Estimated by a model fitted to DFT

Formula; Method; Work of separation W_sep [J/m2]
tetragonal TiAl3(001) on cubic VIr3(100); ML-r2SCAN+rVV10; 6.49
cubic GaSb(111)A on cubic InP(111)A; ML-r2SCAN+rVV10; 1.73